* Mg9Cr3Ni10Ir6Rh12 (R3m, rhombohedral): ML-DFT (r2SCAN) log moment slope with log volume 1.9
* CaMnHf2Se6 (Fdd2, orthorhombic): ML-DFT (r2SCAN) log moment slope with log volume 0.1
* Sc3VIn4 (P4/mmm, tetragonal): ML-DFT (r2SCAN) log moment slope with log volume 0.7
* YVN2 (R-3m, rhombohedral): ML-DFT (r2SCAN) log moment slope with log volume 1.3
* Ga2CrTe4 (P-3m1, trigonal): ML-r2SCAN+rVV10 log moment slope with log volume 0.3
* TeMnCuP2 (I-4m2, tetragonal): ML-DFT (r2SCAN) log moment slope with log volume 1.0
* Gd5AgBi3 (P63/mcm, hexagonal): ML-r2SCAN+rVV10 log moment slope with log volume 0.1
* Co9Ga8Sb2 (Cm, monoclinic): ML-DFT (r2SCAN) log moment slope with log volume 2.3
* Rh2Cr3O8 (C2/m, monoclinic): ML-r2SCAN+U log moment slope with log volume 0.5
* RaCoRuO6 (P312, trigonal): ML-r2SCAN+U log moment slope with log volume 0.7
* Ti4CuGa3 (P-6): ML-DFT (r2SCAN) log moment slope with log volume 1.9
* RaCo(NO4)F (P212121, orthorhombic): ML-r2SCAN+U log moment slope with log volume 0.0
* Y2BiRuO8 (Cmmm, orthorhombic): ML-DFT (r2SCAN) log moment slope with log volume 0.5
* Mg7Ti18Co8Pd (P-6m2, hexagonal): ML-DFT (r2SCAN) log moment slope with log volume 4.9
* Ta3V2Ag2SO12 (P213): ML-r2SCAN+U log moment slope with log volume 0.2
* CoNbF6 (C2/c, monoclinic): ML-r2SCAN+U log moment slope with log volume 0.0